Task: estimate the ML-r²SCAN result for InYOS2 (Pbcm, no. 57).
Answer: zero-point energy (ZPE) 43.4 meV/atom

Q: What does ML-r2SCAN+U give for B2V2O7 (C2/c)?
A: The zero-point energy (ZPE) is 99 meV/atom.

Task: estimate the ML-r2SCAN+U result for CaCs$_{4}$F$_{20}$Pd$_{4}$Sr$_{3}$ (Imma, no. 74).
Answer: zero-point energy (ZPE) 39.6 meV/atom

Task: estimate the ML-r2SCAN+U result for Ba3CoLa2O6 (P-3m1).
Answer: zero-point energy (ZPE) 38.2 meV/atom

Task: estimate the ML-r²SCAN result for Ba$_{3}$GaO$_{6}$Rh (R-3c, no. 167).
Answer: zero-point energy (ZPE) 51.3 meV/atom

Task: estimate the ML-r²SCAN result for Ag2TcF6 (P42/mnm).
Answer: zero-point energy (ZPE) 43.0 meV/atom

Q: What does ML-r²SCAN give for Mn$_{6}$PdZn (P4/mmm, no. 123)?
A: The zero-point energy (ZPE) is 31.0 meV/atom.

Task: estimate the ML-r2SCAN+rVV10 result for Na3LaBr6 (P21/c).
Answer: zero-point energy (ZPE) 18.7 meV/atom

Task: estimate the ML-r²SCAN result for Al$_{2}$CaS$_{2}$Te$_{2}$ (P3, no. 143).
Answer: zero-point energy (ZPE) 36.9 meV/atom

Task: estimate the ML-r2SCAN+rVV10 result for Ba$_{5}$SnTe$_{6}$ (C2/m, no. 12).
Answer: zero-point energy (ZPE) 14.4 meV/atom

Task: estimate the ML-r²SCAN result for KMnO4 (Pnma, #62).
Answer: zero-point energy (ZPE) 70.4 meV/atom

Q: What does ML-r2SCAN+rVV10 give for F$_{6}$Na$_{2}$Te (I4/m, no. 87)?
A: The zero-point energy (ZPE) is 42.9 meV/atom.

Task: estimate the ML-r²SCAN result for ClO$_{3}$Sr (P2$_{1}$/m, no. 11).
Answer: zero-point energy (ZPE) 58.5 meV/atom

Q: What does ML-r²SCAN give for O$_{2}$Pd$_{7}$ (P2$_{1}$/c, no. 14)?
A: The zero-point energy (ZPE) is 35.6 meV/atom.

Q: What does ML-r2SCAN+rVV10 give for Ag2CdSnI2N2 (Fmm2)?
A: The zero-point energy (ZPE) is 36.0 meV/atom.

Q: What does ML-r2SCAN+U give for ZnOF (P41212)?
A: The zero-point energy (ZPE) is 57.3 meV/atom.

Task: estimate the ML-r²SCAN result for Sm6Hf3Al4Zn3O24 (P21).
Answer: zero-point energy (ZPE) 66.6 meV/atom

Q: What does ML-r²SCAN give for C$_{11}$H$_{9}$ClO$_{4}$ (P2$_{1}$, no. 4)?
A: The zero-point energy (ZPE) is 197 meV/atom.

Task: estimate the ML-r²SCAN result for F$_{6}$IrSc (R-3, no. 148).
Answer: zero-point energy (ZPE) 55.3 meV/atom

Task: estimate the ML-r2SCAN+rVV10 result for AuC$_{2}$Sb (Cm, no. 8).
Answer: zero-point energy (ZPE) 78 meV/atom

Task: estimate the ML-r2SCAN+rVV10 result for AgAl$_{10}$InLa$_{2}$Te$_{20}$ (C2, no. 5).
Answer: zero-point energy (ZPE) 27.6 meV/atom

Task: estimate the ML-r²SCAN result for Au$_{2}$BaO$_{4}$ (P6$_{3}$/mmc, no. 194).
Answer: zero-point energy (ZPE) 57.2 meV/atom

Task: estimate the ML-r2SCAN+U result for CdCrO$_{2}$ (P6$_{3}$/mmc, no. 194).
Answer: zero-point energy (ZPE) 59.7 meV/atom

Task: estimate the ML-r2SCAN+U result for F$_{7}$K$_{3}$Ni$_{2}$ (C2, no. 5).
Answer: zero-point energy (ZPE) 42.2 meV/atom